Machine-learning estimates, not calculations

{"formula": "zinc-blende CdTe", "case": "F_i^+1", "xc": "ML-r2SCAN", "long-range migration barrier [eV]": 0.92}
{"formula": "GeO2", "sg": "P42/mnm", "case": "In_Ge-V_Ge pair in charge state -5, rutile", "xc": "estimated HSE06", "rate-limiting migration barrier [eV]": 2.63}
{"formula": "LiTaO3", "sg": "R3c", "case": "H migration by the interstitial mechanism, rhombohedral, charge -1", "xc": "estimated r2SCAN", "migration enthalpy [eV]": 0.92}
{"formula": "YF3", "case": "interstitial Sn in the 0 charge state, orthorhombic", "xc": "surrogate r2SCAN", "kinetic barrier to long-range diffusion [eV]": 0.66}
{"formula": "TaC", "sg": "Fm-3m", "case": "Sb_Ta with a neighbouring V_Ta, rock-salt", "xc": "estimated r2SCAN", "rate-limiting migration barrier [eV]": 4.68}
{"formula": "LaAlO3", "case": "Ge in interstitial configuration with charge +4, rhombohedral", "xc": "ML-predicted r2SCAN", "migration barrier [eV]": 1.84}
{"formula": "TiO2", "sg": "I41/amd", "case": "vacancy-mediated Cu diffusion, anatase, on Ti's site, paired with a vacancy of Ti, charge -6", "xc": "ML-HSE06", "rate-limiting migration barrier [eV]": 2.01}
{"formula": "InP", "case": "mobile interstitial Ru carrying total charge +2, zinc-blende", "xc": "ML-HSE06", "long-range migration barrier [eV]": 1.44}
{"formula": "Al2O3", "case": "Fe(Al) diffusing via V(Al) [-2], corundum", "xc": "surrogate r2SCAN", "migration energy [eV]": 2.47}
{"formula": "HfO2", "sg": "P21/c", "case": "migration of interstitial Te, monoclinic, charge +2", "xc": "ML-r2SCAN", "rate-limiting migration barrier [eV]": 2.36}
{"formula": "zinc-blende ZnS", "case": "-2 state of vacancy-assisted Sn on Zn sites (with V_Zn)", "xc": "ML-predicted r2SCAN", "kinetic barrier to long-range diffusion [eV]": 1.56}
{"formula": "ZnTe", "sg": "F-43m", "case": "C_Te-V_Te pair, q = 0, zinc-blende", "xc": "ML-predicted HSE06", "diffusion barrier [eV]": 1.91}